Approximate values: calculated results with some random noise added.

We report the approximate r2SCAN with HSE06 band edges n-type Schottky barrier height for an YGa2/GaAs(110) Schottky contact (remark: this method failed its lab check) as 0.38 eV.
In the approximate r2SCAN+rVV10 with HSE06 band edges description of the ScOBr/SnO vdW heterojunction (remark: this method failed a lab check: barrier for holes), the valence band lineup (bottom layer measured from the top layer) is 2.48 eV.
For Ga in a void of the film (site 2, with 1 Ti and 5 Ge as neighbours) at a contact of amorphous Ti0.50Ge0.50 on Ge, sample 1, the change in electron barrier height (ΔΦB,n) expected from approximate HSE06 + SOC is -0.1 eV.
Approximate r2SCAN+rVV10 with HSE06 band edges puts the conduction band lineup (film measured from the substrate) for K3OI(100) [Pm-3m] with a Zn3Mo2O9(001) [P21/m] overlayer at about 0.14 eV.
Evaluating the E_bind (positive if bound) for C_Si^{0} + H_i^{+} ⇌ (C_Si-H_i)^{+} for C on Si's site next to interstitial H in β-Si3N4 (P63/m) with approximate HSE06 gives about 1.40 eV.
As for substitutional Ga on Si site 3 (2 Ge and 2 Si neighbours) in plane 2 of the a-Ti0.50(Si,Ge)0.50/Si0.5Ge0.5 contact (wide sample 6), the change in electron barrier height (ΔΦB,n) with approximate HSE06 (VASP, unrelaxed) comes out at about 0.1 eV.
The approximate r2SCAN value of the migration barrier along [0 0 1] for S hopping between interstitial positions in α-quartz germanium oxide (P3121, q=0) is about 0.9 eV.
In approximate r2SCAN, the work of separation with slabs frozen at the interface geometry associated with a crystalline Nb gate electrode on Al2O3, with 4.5 interfacial O atoms per nm² (remark: a learned potential made the glass) is 2.4 J/m².
The migration barrier in the (0 0 1) plane that approximate r2SCAN assigns to Hf hopping between interstitial positions in tetragonal stannous oxide (P4/nmm, q=+2) (remark: r2SCAN's barrier changed by +0.37 eV from the smaller supercell to the larger, so it may not be converged in the cell's size; In r2SCAN a form with the displaced host atom further from the guest, or the host further rearranged, lies up to 0.5 eV below the lowest compact form) is 2.7 eV.
For Mg in place of Ga at the interface of InAs on GaSb(001) (1.33×10¹⁴ per cm²), we find the approximate HSE06 interfacial segregation energy relative to bulk GaSb to be -0.01 eV.
Next is C on O's site next to interstitial H in bixbyite In2O3 (Ia-3), where approximate r2SCAN puts the metastable (+/2+) thermodynamic transition level above the valence band edge at about 1.30 eV.
The table lists the approximate PBE0 (0/+) thermodynamic transition level above the valence band edge for a H–B defect pair (H_i–B_Si) in sinoite (disilicon dinitride oxide) as about 0.58 eV.
Approximate r2SCAN | Cu as an interstitial at the interface of Si0.5Ge0.5 on Si(111) (1.95×10¹⁴ per cm²) (remark: another sort of site lies lower; the alloy is an ordered stand-in) | energy at an interstitial site in the interface with respect to the main interfacial site | 0.1 eV
